Machine-learning estimates, not calculations

θ-Al2O3, complex of C substituting for O and Sn substituting for Al at nearest-neighbour separation; surrogate HSE06; complex binding energy for total charge 0 1.81 eV
zinc-blende InP (space group F-43m), substitutional Be on the In sublattice paired with a Cl_i interstitial; ML-estimated HSE06; binding energy of the neutral pair 1.87 eV
4H-SiC, B on Si's site next to interstitial N; surrogate HSE06 (remark: shallow levels aren't counted); +1/0 thermodynamic level below the CBM 2.29 eV
wurtzite GaN (space group P63mc), complex of one F atom in an interstitial position and Ga on the N sublattice at nearest-neighbour separation; surrogate HSE06; binding energy of the pair in charge state -1 0.95 eV
crystalline InGaZnO4, with Ga and Zn ordered in rows, single B atom replacing In next to the P-on-O substitution; ML-estimated HSE06; stabilization energy of the pair in B_In(0) + P_O(+5) → B_In–P_O(+5) 2.42 eV
MgO (space group Fm-3m), Cl migration by the interstitial mechanism, rock-salt, charge +1; ML-predicted HSE06; activation energy for migration 1.61 eV
monoclinic ZrO2, complex of Ba occupying one Zr site and Nb occupying one Zr site at nearest-neighbour separation; surrogate HSE06; energy lowering upon pairing, Ba_Zr(-2) + Nb_Zr(+1) → Ba_Zr–Nb_Zr(-1) 0.64 eV
bixbyite In2O3, single K interstitial next to Mo occupying one In site; ML-HSE06; neutral binding energy -0.3 eV
cubic BN, W_B-V_B pair; estimated HSE06; binding energy (positive if they attract) (W_B(+2) + v_B(-1) → W_B–v_B(+1)) 3.96 eV
orthorhombic Si2N2O, complex of Ag occupying one Si site and the W-on-Si substitution at nearest-neighbour separation; ML-HSE06 (remark: shallow levels aren't counted); ε(-1/-2) − E_V 3.78 eV
β-Si3N4, Ba atom occupying a Si site next to C in place of one N atom; ML-HSE06; pair binding energy (Ba_Si(0) + C_N(+1) → Ba_Si–C_N(+1)) 2.34 eV
zinc-blende GaAs (space group F-43m), nearest-neighbour pair of the S_As substitutional defect and B occupying one Ga site; ML-HSE06; reaction energy gain for B_Ga(0) + S_As(+1) → B_Ga–S_As(+1) -0.27 eV
rutile TiO2, Cl_O-Ni_Ti complex; surrogate HSE06; pair binding energy at total charge +1 0.43 eV
cassiterite (SnO2), extra O atom between lattice sites and Mg on the Sn sublattice on neighbouring sites; ML-HSE06; reaction energy gain for Mg_Sn(0) + O_i(+1) → Mg_Sn–O_i(+1) 2.04 eV
diamond, Co on C's site next to interstitial Be; ML-HSE06; binding energy (positive if they attract) (between neutral defects) 2.76 eV
rhombohedral LaAlO3, Mo substituting for La as a nearest neighbour of a vacancy left by a missing Al atom; ML-HSE06 (remark: shallow levels aren't counted); -1/-2 level, VBM-referenced 3.04 eV
cuprite Cu2O, Ti replacing a Cu atom beside substitutional Sc on the Cu sublattice; estimated HSE06; binding energy (positive if they attract) (Fermi level at the valence band's top) -1.39 eV
GaSb (space group F-43m), Zr hopping via vacancies, zinc-blende, on Ga's site, paired with a vacancy of Ga, charge 0; ML-predicted r2SCAN; migration energy 1.86 eV
α-quartz SiO2 (space group P3221), complex of Se occupying one O site and Hf substituting for Si at nearest-neighbour separation; ML-predicted HSE06; binding energy (positive if they attract) (Hf_Si(0) + Se_O(+2) + h⁺ → Hf_Si–Se_O(+3)) 2.22 eV
HfSiO4 (space group I41/amd), vacancy-assisted As on O sites (with V_O) in charge state +1, zircon-type; ML-estimated HSE06; diffusion barrier 2.78 eV
w-AlN, Be_i defect next to an empty N lattice site; ML-HSE06; pair binding energy for a Fermi level at the conduction band's bottom 2.19 eV
beta-Ga2O3, interstitial Cr beside P at an O site; ML-estimated HSE06; pair binding energy (P_O(+3) + Cr_i(+2) → P_O–Cr_i(+5)) -0.96 eV
HfZrO4 (space group Pc), Lu on the Zr sublattice directly beside Ga on the Hf sublattice, an ordered alloy; ML-predicted HSE06 (remark: shallow levels aren't counted); E(0/-2) − E_VBM 1.21 eV
Ge, +2 state of Ni_int, diamond-cubic; ML-r2SCAN; migration barrier 0.48 eV
InGaAs2 (space group P-4m2), Au interstitial carrying total charge -1, ordered zinc-blende; estimated HSE06; long-range migration barrier 0.61 eV
tetragonal SrTiO3, nearest-neighbor pair of a Hf atom occupying a Ti site and F in place of one O atom; ML-estimated HSE06; pair binding energy for a Fermi level at the host's own trapped hole's level -0.18 eV
CdTe (space group F-43m), migration of interstitial bromine, zinc-blende, charge +1; ML-predicted r2SCAN; diffusion barrier 0.56 eV
rutile GeO2, P_Ge-Sc_Ge pair; ML-predicted HSE06 (remark: shallow levels aren't counted); +1/0 ionization level above the VBM 0.31 eV
monoclinic HfO2 (space group P21/c), Cu_Hf-F_O pair; ML-predicted HSE06; binding energy at E_F = the host's own trapped hole's level 0.05 eV
cubic GaP, C_Ga-S_P pair; ML-predicted HSE06; binding energy for C_Ga(0) + S_P(+1) → C_Ga–S_P(+1) 0.52 eV
bulk 2H-MoS2, fluorine interstitial beside a Ga_Mo substitution; surrogate HSE06 (remark: shallow levels aren't counted); transition level above valence band (-1/-2) 0.64 eV
bulk 2H-WS2, single Sc atom replacing W immediately neighbouring the Sb_W substitutional defect; surrogate HSE06 (remark: shallow levels aren't counted); ε(-2/-3) above the valence band maximum 1.05 eV